Estimated by a model fitted to DFT

surrogate r²SCAN+rVV10 run on Cs2ZrCl6(111) covered by ThNi2(0001) (remark: this method failed a lab check: work of separation) finished: work of interfacial separation = 0.49 J/m²
surrogate r²SCAN+rVV10 run on YCuS2(100) covered by Rh(100) (remark: this method failed a lab check: work of separation) finished: work of interfacial separation = 2.25 J/m²
surrogate r²SCAN+rVV10 run on CaH2(001) covered by ZnF2(110) finished: work of interfacial separation = 1.06 J/m²
surrogate r²SCAN+rVV10 run on Pb(111)/Ti-terminated 211 MAX-structured Ti2GaC(0001) interface (remark: this method has passed no lab check, and failed one on pairs that react) finished: work of separation (WoS) = 2.79 J/m²
surrogate r²SCAN+rVV10 run on Sr4P2O(101) covered by TaNi3(001) (remark: this method failed a lab check: work of separation) finished: work of interfacial separation = 2.05 J/m²
surrogate r²SCAN+rVV10 run on CaCO3(0001) covered by Ni3Si(111) (remark: this method failed a lab check: work of separation) finished: work of interfacial separation = 0.81 J/m²
surrogate r²SCAN+rVV10 run on Sb2TeSe2(0001) covered by Ni2Si(101) (remark: this method failed a lab check: work of separation) finished: work of interfacial separation = 1.11 J/m²
surrogate r²SCAN+rVV10 run on SnSe(100) [Pnma] covered by Bi(0001) (remark: this method failed a lab check: work of separation) finished: work of interfacial separation = 0.38 J/m²
surrogate r²SCAN+rVV10 run on V3Sn(111) covered by NdGa2(0001) finished: work of interfacial separation = 3.82 J/m²
surrogate r²SCAN+rVV10 run on Ir(111) covered by Hf5Al3N(10-10) finished: work of interfacial separation = 5.17 J/m²
surrogate r²SCAN+rVV10 run on Tm(10-11) covered by IrSi(010) finished: work of interfacial separation = 4.06 J/m²
surrogate r²SCAN+rVV10 run on Pm-3m RuAl(110) on P63/mmc AgAlO2(10-10) (remark: this method failed a lab check: work of separation) finished: work of interfacial separation = 1.93 J/m²
surrogate r²SCAN+rVV10 run on CoSi2(110) covered by TaB(111) finished: work of interfacial separation = 3.89 J/m²
surrogate r²SCAN+rVV10 run on CoAl(110)/fluorite-structured CdF2(110) interface (remark: this method failed a lab check: a work of adhesion's change between two substrates) finished: work of separation (WoS) = 1.31 J/m²
surrogate r²SCAN+rVV10 run on Sr3As4(010) covered by ThO2(110) finished: work of interfacial separation = 0.91 J/m²
surrogate r²SCAN+rVV10 run on Pb(111)/calcite-structured MgCO3(10−14) interface (remark: this method failed a lab check: a work of adhesion's change between two substrates) finished: work of separation (WoS) = 0.33 J/m²
surrogate r²SCAN+rVV10 run on Ir(001)/TiSi2(010) (C49 type) interface (remark: this method has passed no lab check, and failed one on pairs that react) finished: work of separation (WoS) = 5.18 J/m²
surrogate r²SCAN+rVV10 run on CaHBr(001) covered by Y2BiO2(001) (remark: this method failed a lab check: work of separation) finished: work of interfacial separation = 0.47 J/m²
surrogate r²SCAN+rVV10 run on CaMg2N2(0001) covered by Nb4AlC3(0001) (remark: this method failed a lab check: work of separation) finished: work of interfacial separation = 1.37 J/m²
surrogate r²SCAN+rVV10 run on Ba2ZnAs2(010) covered by Pd2B(110) (remark: this method failed a lab check: work of separation) finished: work of interfacial separation = 1.75 J/m²
surrogate r²SCAN+rVV10 run on Ni3Ge(111) covered by Os(10-10) finished: work of interfacial separation = 4.79 J/m²
surrogate r²SCAN+rVV10 run on SrCN2(01-12) covered by YRh2(100) (remark: this method failed a lab check: work of separation) finished: work of interfacial separation = 1.3 J/m²
surrogate r²SCAN+rVV10 run on SnSe(010) [Cmcm] covered by Ta4N5(100) (remark: this method failed a lab check: work of separation) finished: work of interfacial separation = 1.17 J/m²
surrogate r²SCAN+rVV10 run on B6P(0001) covered by TiRe(111) (remark: this method failed a lab check: work of separation) finished: work of interfacial separation = 4.2 J/m²
surrogate r²SCAN+rVV10 run on Pt3Si(10-1) covered by ScPt(110) finished: work of interfacial separation = 3.55 J/m²
surrogate r²SCAN+rVV10 run on Pnma BaCeO3(001) on I-42d CdSnAs2(110) finished: work of interfacial separation = 1.2 J/m²
surrogate r²SCAN+rVV10 run on NbAs(103) covered by Sr2Nb5O9(001) finished: work of interfacial separation = 1.42 J/m²
surrogate r²SCAN+rVV10 run on bcc W(110) covered by PrH2(111) finished: work of interfacial separation = 2.74 J/m²
surrogate r²SCAN+rVV10 run on Si(100) covered by CoGe2(111) (remark: this method failed a lab check: work of separation) finished: work of interfacial separation = 2.13 J/m²
surrogate r²SCAN+rVV10 run on P-4m2 InGaSb2(100) [zincblende (110)] on Pm-3m Rb3AuO(110) finished: work of interfacial separation = 0.53 J/m²
surrogate r²SCAN+rVV10 run on Ir(001)/orthorhombic perovskite-structured YAlO3(100) interface (remark: this method failed a lab check: a work of adhesion's change between two substrates) finished: work of separation (WoS) = 1.57 J/m²
surrogate r²SCAN+rVV10 run on Rb2O(111) covered by MgCl2(0001) finished: work of interfacial separation = 0.23 J/m²